Estimates for ideal, clean interfaces

[estimated r2SCAN+rVV10] Pt(001) on top of La2SiO5(−101) (X1 oxyorthosilicate structure) (remark: this method failed a lab check: a work of adhesion's change between two substrates): interfacial work of separation = 1.2 J/m²
[estimated r2SCAN+rVV10] Hf3Al3C5(0001)/Zr3Te(110) junction: interfacial work of separation = 4 J/m²
[estimated r2SCAN+rVV10] Nb3Si2(100)/SiO2(001) (P4_12_12) junction (remark: this method failed a lab check: work of separation): interfacial work of separation = 2.8 J/m²
[estimated r2SCAN+rVV10] P-3m1 AgScSe2(10-12) on Pnma BaSi2O5(100): interfacial work of separation = 0.6 J/m²
[estimated r2SCAN+rVV10] TiSe2(0001)/Li2S(111) junction (remark: this method failed a lab check: work of separation): interfacial work of separation = 0.4 J/m²
[estimated r2SCAN+rVV10] Gd2BiO2(001)/TmAu(110) junction: interfacial work of separation = 2.2 J/m²
[estimated r2SCAN+rVV10] Ga(010) on top of NbB(111) (CrB structure) (remark: this method has passed no lab check, and failed one on pairs that react): interfacial work of separation = 2.9 J/m²
[estimated r2SCAN+rVV10] hexagonal Co(0001)/MgAg(110) junction: interfacial work of separation = 2.8 J/m²
[estimated r2SCAN+rVV10] Pnma Sb2Se3(100) on Pnma YScO3(001): interfacial work of separation = 0.6 J/m²
[estimated r2SCAN+rVV10] Mo2GaC(0001)/SrSe(100) junction (remark: this method failed a lab check: work of separation): interfacial work of separation = 1.6 J/m²
[estimated r2SCAN+rVV10] Pm-3m BaMoO3(110) on P21/c Ca3WO6(001) (remark: this method failed a lab check: work of separation): interfacial work of separation = 1.7 J/m²
[estimated r2SCAN+rVV10] Fd-3m TiW(110) [bcc (110)] on P63/mmc CuS(0001): interfacial work of separation = 4.4 J/m²